InAlNb6O18 [C2/c, monoclinic], Al-site Sc; ML-r2SCAN with HSE06 band edges (remark: further charges may be stable); trap level E_t − E_v (0/+) 0.79 eV
distrontium silicide [Pnma, orthorhombic], Si-site C; ML-r2SCAN with HSE06 band edges (remark: further charges may be stable); trap level E_t − E_v (0/+) 0.48 eV
Te2S3 [C2, monoclinic], S-site vacancy; ML-HSE06 (remark: further charges may be stable); trap level E_t − E_v (0/+) 0.22 eV
HgCuCsGeSe4 [I-4, tetragonal], antisite Hg on the Cs sublattice; ML-r2SCAN with HSE06 band edges (remark: further charges may be stable); trap level E_t − E_v (0/+) 0.87 eV
wurtzite-stannite CdCu2SiS4, Cu-site Co; ML-r2SCAN with HSE06 band edges (remark: further charges may be stable); trap level E_t − E_v (0/+) 1.22 eV
CaSnF6 [R-3], interstitial F; ML-HSE06 (remark: further charges may be stable); trap level E_t − E_v (0/+) 1.03 eV
HgCu2SiSe4 [Pmn21, orthorhombic], Cu-site Al; ML-DD-RSH-CAM (remark: further charges may be stable); trap level E_t − E_v (0/+) 1.38 eV
HfO2 [P21/c], Nb on Hf's site; ML-r2SCAN with HSE06 band edges (remark: further charges may be stable); trap level E_t − E_v (0/+) 3.65 eV
Zn2V2O7 [C2/c], Pm on Zn's site; ML-r2SCAN with HSE06 band edges (remark: further charges may be stable; 4f levels left out); trap level E_t − E_v (0/+) 3.00 eV
PtO2 [P21/c], interstitial O; ML-PBE0 (remark: further charges may be stable); trap level E_t − E_v (0/+) 0.35 eV
K2Co(H2P2O7)2·2H2O [P-1, triclinic], O interstitial; ML-r2SCAN with HSE06 band edges (remark: further charges may be stable); trap level E_t − E_v (0/+) 1.32 eV
lithium bismuthate [R-3, rhombohedral], Bi-site vacancy; ML-r2SCAN with HSE06 band edges (remark: further charges may be stable); trap level E_t − E_v (0/+) 2.07 eV
CaRbAs [P63/mmc, hexagonal], Rb interstitial; ML-DD-RSH-CAM (remark: further charges may be stable); trap level E_t − E_v (0/+) 2.15 eV
Ga3O7P [R3m, rhombohedral], O-site C; ML-r2SCAN with HSE06 band edges (remark: further charges may be stable); trap level E_t − E_v (0/+) 2.84 eV
silicon(IV) sulfide [I-42d, tetragonal], S-site Te; ML-DD-RSH-CAM (remark: further charges may be stable); trap level E_t − E_v (0/+) 0.97 eV
Mg2Ga2SeS4 [P-3m1], Si on Ga's site; ML-HSE06 (remark: further charges may be stable); trap level E_t − E_v (0/+) 1.36 eV
Y4C3 [I-43d, cubic], Y interstitial; ML-r2SCAN with HSE06 band edges (remark: further charges may be stable); trap level E_t − E_v (0/+) 0.96 eV
CdNaSb [Pbca, orthorhombic], Sb-site vacancy; ML-DD-RSH-CAM (remark: further charges may be stable); trap level E_t − E_v (0/+) 0.43 eV
Ca3GeTe4 [R-3m, rhombohedral], antisite Te on the Ge sublattice; ML-HSE06 (remark: further charges may be stable); trap level E_t − E_v (0/+) 0.46 eV
Zn4MgS5 [Cmc21, orthorhombic], Zn interstitial; ML-HSE06 (remark: further charges may be stable); trap level E_t − E_v (0/+) 2.56 eV
Ba2B4Se13 [P21/c, monoclinic], Se-site Cl; ML-HSE06 (remark: further charges may be stable); trap level E_t − E_v (0/+) 0.79 eV
SrGa2O4 [P21/c], F on O's site; ML-HSE06 (remark: further charges may be stable); trap level E_t − E_v (0/+) 4.11 eV
BaZn(BO3)F [P-6], I on O's site; ML-HSE06 (remark: further charges may be stable); trap level E_t − E_v (0/+) 4.53 eV
InGa7N8 [Cm, monoclinic], N interstitial; ML-r2SCAN with HSE06 band edges (remark: further charges may be stable); trap level E_t − E_v (0/+) 1.83 eV